Estimated by a model fitted to DFT

β-Si3N4 (space group P63/m), Ga on Si's site next to Y on Si's site
functional: ML-HSE06
remark: shallow levels aren't counted
(−1/−2) CTL above the VBM: 1.73 eV

alpha-quartz SiO2 (space group P3221), As on Si's site next to interstitial K
functional: surrogate HSE06
pair binding energy (As_{Si}[0] + Kᵢ[+1] → (As_{Si}-Kᵢ)[+1], isolated defects minus complex): 0.41 eV

monoclinic ZrO2 (space group P21/c), F on O's site next to interstitial Cl
functional: ML-HSE06
pair binding energy (Fermi level at the conduction band minimum, isolated defects minus complex): 0.54 eV

cubic yttrium(III) oxide (space group No. 206), (Ta_{Y} + Ga_{Y}) complex
functional: ML-HSE06
pair binding energy (neutral pair from neutral constituents, isolated defects minus complex): 0.78 eV

zinc(II) oxide (ZnO), (Fᵢ + In_{Zn}) complex
functional: ML-estimated HSE06
pair binding energy (In_{Zn}[+1] + Fᵢ[−1] → (In_{Zn}-Fᵢ)[0], isolated defects minus complex): 0.72 eV

monoclinic hafnium dioxide (space group No. 14), (Zr_{Hf} + Na_{Hf}) complex
functional: estimated HSE06
pair binding energy (Na_{Hf}[0] + Zr_{Hf}[0] → (Na_{Hf}-Zr_{Hf})[0], isolated defects minus complex): 0 eV

bulk 2H-tungsten disulphide, migration of the gallium interstitial, 3+ charge state
functional: ML-predicted r2SCAN
migration barrier: 1.09 eV

ZnS (space group F-43m), Pd migration by the interstitial mechanism, zinc-blende, charge +2
functional: ML-predicted HSE06
migration barrier: 0.76 eV

zinc telluride (ZnTe), migration of the tungsten interstitial, neutral charge state
functional: surrogate r2SCAN
migration barrier: 1.2 eV

4H-SiC (space group P63mc), Sn on Si's site next to interstitial Li
functional: ML-predicted HSE06
pair binding energy (Sn_{Si}[0] + Liᵢ[+1] → (Sn_{Si}-Liᵢ)[+1], isolated defects minus complex): 0.17 eV

zircon-type hafnium orthosilicate, (C_{O} + Be_{Si}) complex
functional: ML-estimated HSE06
pair binding energy (neutral pair from neutral constituents, isolated defects minus complex): 5.78 eV

hafnium zirconate (HfZrO₄) (space group No. 7), (Vac_{O} + Sr_{Zr}) complex, an ordered alloy
functional: surrogate HSE06
remark: shallow levels aren't counted
(−1/−2) CTL above the VBM: 4.77 eV

rhombohedral lanthanum aluminum oxide, (Sn_{Al} + Be_{La}) complex
functional: ML-predicted HSE06
pair binding energy (Be_{La}[+1] + Sn_{Al}[+1] → (Be_{La}-Sn_{Al})[+2], isolated defects minus complex): 0.33 eV

gallium(III) arsenide (GaAs), (Zr_{Ga} + As_{Ga}) complex
functional: ML-HSE06
pair binding energy (neutral pair from neutral constituents, isolated defects minus complex): 0.24 eV

2H-MoS2 (space group P63/mmc), vacancy of S next to interstitial Mn
functional: surrogate HSE06
pair binding energy (Vac_{S}[−1] + Mnᵢ[+1] → (Vac_{S}-Mnᵢ)[0], isolated defects minus complex): 2.53 eV

rutile SnO2 (space group P42/mnm), Sr on Sn's site next to Ta on Sn's site
functional: estimated HSE06
pair binding energy (Fermi level at the conduction band minimum, isolated defects minus complex): 1.26 eV